PdPrSb in P6<sub>3</sub>/mmc, #194 was studied in ML-r2SCAN, where its elastic modulus c<sub>13</sub> equals 57 GPa. MnMgLi<sub>2</sub>O<sub>3</sub> in P321, #150 was studied in ML-r2SCAN+U, where its elastic modulus c<sub>13</sub> equals 65 GPa. Sn4VC4 in P-1 was studied in ML-r2SCAN, where its elastic modulus c<sub>13</sub> equals 27 GPa. PbMn4Te8 in R-3m was studied in ML-r2SCAN+rVV10, where its elastic modulus c<sub>13</sub> equals 19 GPa. Within ML-r2SCAN, Cu<sub>4</sub>Ti<sub>3</sub>Si<sub>6</sub> in I4/mmm, #139 is found to have an elastic modulus c<sub>13</sub> of 97 GPa. HgCsBr<sub>2</sub>F in P2<sub>1</sub>/m, #11 was studied in ML-r2SCAN+rVV10, where its elastic modulus c<sub>13</sub> equals 12 GPa. PtCo<sub>3</sub>Al<sub>4</sub>Sc<sub>4</sub> in C2/m, #12 was studied in ML-r2SCAN, where its elastic modulus c<sub>13</sub> equals 77 GPa. Within ML-r2SCAN, Ir<sub>3</sub>BaGe<sub>2</sub> in P6/mmm, #191 is found to have an elastic modulus c<sub>13</sub> of 121 GPa. Sc2Y3Ga3 in P2 was studied in ML-r2SCAN, where its elastic modulus c<sub>13</sub> equals 41 GPa. Within ML-r2SCAN, InAg<sub>2</sub>YO<sub>4</sub> in P-3m1, #164 is found to have an elastic modulus c<sub>13</sub> of 84 GPa. Al<sub>3</sub>HfSi in Cmcm, #63 was studied in ML-r2SCAN, where its elastic modulus c<sub>13</sub> equals 68 GPa. Mg2NiCu3Si2 in P3m1 was studied in ML-r2SCAN, where its elastic modulus c<sub>13</sub> equals 45 GPa. AgLaCu2F8 in I422 was studied in ML-r2SCAN and HSE06, where its elastic modulus c<sub>13</sub> equals 59 GPa. Ga<sub>6</sub>ZnBa in P4/mmm, #123 was studied in ML-r2SCAN, where its elastic modulus c<sub>13</sub> equals 38 GPa. Within ML-r2SCAN, GaCuCo in Cm, #8 is found to have an elastic modulus c<sub>13</sub> of 85 GPa. C<sub>10</sub>H<sub>11</sub>NO<sub>8</sub>Ni in P2<sub>1</sub>, #4 was studied in ML-r2SCAN+rVV10, where its elastic modulus c<sub>13</sub> equals 21 GPa.